Q: What does ML-r2SCAN give for CuSr3Rb2F11 in P-1, No. 2?
A: The m_e* is 17.6 m₀.

Task: estimate the ML-r²SCAN+rVV10 result for amorphous In0.48Sn0.26Ga0.2Zn0.06O1.6 (remark: a learned potential made the glass).
Answer: formation energy -1.81 eV per atom

Task: estimate the ML-r2SCAN result for TaBe3Ni11B2 in Pm (remark: without LO-TO splitting).
Answer: highest Γ-point phonon frequency 697 1/cm

Task: estimate the ML-r²SCAN+rVV10 result for ReLiO4 in I4_1/a, No. 88.
Answer: shear modulus G 18.8 GPa

Q: What does ML-r²SCAN+rVV10 with HSE06 band edges give for SnSe2 (0001) [P-3m1] on a LiBr (100) [Fm-3m] substrate?
A: The ΔE_v (SnSe2 relative to LiBr) is 0.69 eV.

Task: estimate the ML-r²SCAN+rVV10 with HSE06 band edges result for a Td-WTe2 contact to single-layer MoTe2 (remark: this method failed a lab check).
Answer: φ_Bn 0.97 eV

Task: estimate the ML-r2SCAN result for crystalline W3Os deposited on a-SiO2 (remark: a learned potential made the glass).
Answer: W_sep (unrelaxed) 1.68 J/m^2

Task: estimate the ML-r²SCAN with HSE06 band edges result for RhO2 on SiGe (110) (remark: this method failed a lab check).
Answer: φ_Bn 0.71 eV

Q: What does ML-r²SCANh give for Ag8HgCd3Zn12Ga8S32 in P1?
A: The heat of formation is -0.80 eV per atom.

Task: estimate the ML-r²SCAN+rVV10 result for Ca5Po3 in I4/mmm.
Answer: heat of formation -1.14 eV per atom

Q: What does ML-r2SCAN give for the (1 1 1) facet of In2Zr2Ca2N in I4_1/amd, No. 141?
A: The workfunction is 3.39 eV.

Task: estimate the ML-r²SCAN+rVV10 result for a TiN (100) contact to single-layer TiS3.
Answer: W_ad (unrelaxed) 1.15 J/m^2

Q: What does ML-r²SCAN+rVV10 give for AgLa3SiS7 in P6_3, No. 173 (remark: without LO-TO splitting)?
A: The highest Γ-point phonon frequency is 540 1/cm.

Task: estimate the ML-r²SCAN+D3 result for amorphous S0.71As0.18Si0.11 (remark: a learned potential made the glass).
Answer: estimated bandgap without tail states 2.41 eV

Q: What does ML-r²SCAN+rVV10 with HSE06 band edges give for Bi(0001) on CaF2(111) (fluorite structure)?
A: The φ_Bn is 3.98 eV.

Q: What does ML-r²SCAN with HSE06's shift give for amorphous silicon calcium oxynitride (Si0.66Ca0.34O0.664N0.664) (remark: a learned potential made the glass; this method failed a lab check)?
A: The estimated E_Tauc is 4.99 eV.

Task: estimate the ML-r²SCAN with HSE06 band edges result for a Zn-on-Ca antisite in scheelite-type ZnCaF4 (in the growth regime where the defect forms most readily) (remark: further charges may be stable).
Answer: formation energy (E_F = E_g/2) 0.63 eV

Task: estimate the ML-r²SCAN+rVV10 with HSE06 band edges result for an Os (0001) [P6_3/mmc]/AlP (100) [F-43m] stack (remark: this method failed a lab check).
Answer: φ_Bn 1.03 eV

Task: estimate the ML-r2SCAN result for the a-SiO2/lead oxide/a-HfO2 heterostructure (remark: a learned potential made the glass; this method failed a lab check; the HfO2 is largely crystalline).
Answer: threshold voltage shift -0.914 V

Task: estimate the ML-HSE06 result for P on S's site in Ca2SiS4 in Pnma (remark: further charges may be stable).
Answer: E(+/0) - E_VBM 1.18 eV

Task: estimate the ML-PBEsol + SOC result for LaSi3Ir2Pt3Rh in P-3m1, No. 164.
Answer: ρ(300 K) 15.1 micro-ohm cm

Task: estimate the ML-HSEsol result for TmLaS3 in P2_1/m, No. 11 (remark: without LO-TO splitting).
Answer: highest Γ-point phonon frequency 342 1/cm

Task: estimate the ML-r²SCAN+rVV10 result for bilayer MnAsO3F (remark: this method failed a lab check).
Answer: interlayer separation energy 0.380 J/m^2

Task: estimate the ML-r²SCAN with HSE06 band edges result for a Se atom occupying a P lattice site in ZnP2 in P4_32_12, No. 96 (remark: further charges may be stable).
Answer: E(+/0) - E_VBM 1.61 eV